monolayer BiOI/CoSi2 (111) interface; ML-r²SCAN+rVV10 with HSE06 band edges (remark: this method failed a lab check); electron barrier 0.06 eV
TlFePuS6 (P1, #1); ML-r²SCAN; predicted band gap 0.42 eV
Sr0.5Pb0.5TiO3/La0.5Bi0.5GaO3 on La0.5Y0.5Al0.25Lu0.75O3(001); an ML model of a dielectric-dependent hybrid with spin–orbit coupling (remark: this method failed a lab check); hole barrier from the first layer into the second 0.41 eV
B27Sb9H32S4 (P2_1/c, #14); ML-r²SCAN+rVV10; predicted band gap 2.20 eV
CaLaCrTiO6 (Cm, #8); ML-HSE06; predicted band gap 3.49 eV
Nb2Pd2GaSb (I-42d, #122), Mg interstitial, at the defect's most favorable μ limit; ML-r²SCAN with HSE06 band edges (remark: further charges may be stable); formation energy with Fermi level in mid gap 2.12 eV
amorphous Si53Sn32Y15 oxide; ML-r²SCAN+rVV10 (remark: a learned potential made the glass); Young's modulus 84 GPa
silica (SiO2) (Cm, #8), Al at the Si position; an ML model of the study of a defect (r²SCAN, against HSE06's band edges, with one trapped carrier's self-interaction removed) (remark: further charges may be stable); defect's formation energy in mid-gap, under the growth that favours it 0.58 eV
C7H12NO5P (P-1, #2); ML-HSE06; predicted band gap 4.96 eV
Zr2Pd/Ge (110) metal-semiconductor junction; ML-r²SCAN with HSE06 band edges (remark: this method failed a lab check); electron barrier 0.53 eV
CaYAgTe3 (Cmcm, #63), vacancy on the Te sublattice, at the defect's most favorable μ limit; ML-r²SCAN+rVV10 with HSE06 band edges (remark: further charges may be stable); formation energy with Fermi level in mid gap 2.55 eV
Zr2ZnAl2 (C2/m); ML-r²SCAN; plasma frequency 2.86 eV
magnesium metasilicate (MgSiO3) (R-3, #148), neutral vacancy on the O sublattice, O-rich regime; ML-r²SCAN; formation energy 6.92 eV
a-Ba0.47Si0.42Mg0.11O1.42; ML-HSE06 (remark: a learned potential made the glass); predicted gap with tail states 5.12 eV
Sb12MoO33 (P1, #1); ML-r²SCAN; electron effective mass 0.39 m_e
CuGaO2 (01-12) [R-3m]/Bi2O2Se (103) [I4/mmm] interface; ML-r²SCAN+rVV10 (remark: this method failed a lab check); work of separation 0.83 J/m²